Surrogate-model predictions

rhombohedral LaAlO₃ (R-3c), Cl_{O}–Zr_{La} center by estimated HSE06 => binding energy of the complex for neutral pair from neutral constituents (energy cost of separating the pair) 0.49 eV
c-In₂O₃, S_{O}–Ti_{In} center by surrogate HSE06 => binding energy of the complex for S_{O}⁰ + Ti_{In}⁺ → (S_{O}-Ti_{In})⁺ (energy cost of separating the pair) 0.05 eV
zinc-blende GaAs (F-43m), Zn on Ga's site next to Zr on Ga's site by ML-estimated HSE06 => binding energy of the complex for Fermi energy at the valence band edge (energy cost of separating the pair) 0.32 eV
GaN, Mn_{Ga}–Cuᵢ center by surrogate HSE06 => binding energy of the complex for Mn_{Ga}⁺ + Cuᵢ⁺ → (Mn_{Ga}-Cuᵢ)²⁺ (energy cost of separating the pair) 0.38 eV